Neural-network predictions for possibly hypothetical materials

LiBaSr2Sc2GaP2O5 in I-4m2, #119 was studied in ML-r2SCAN, without spin-orbit coupling, averaged at 300 K, over all directions, where its mean hole effective mass mh* equals 0.64 mₑ.
Ca2MgBr6 in R-3, #148 was studied in ML-r2SCAN+U+rVV10, where its valence-band hole effective mass equals 2.05 mₑ.
Within ML-HSE06 with spin-orbit coupling where it matters, averaged at 300 K, over all directions, CdZnAl2GeTe3 in Pc, #7 is found to have a ⟨mh*⟩ (HSE06) of 0.44 mₑ.
Li2VO2(AsO4) in Pna21, #33 was studied in ML-r2SCAN, where its valence-band hole effective mass equals 8.0 mₑ.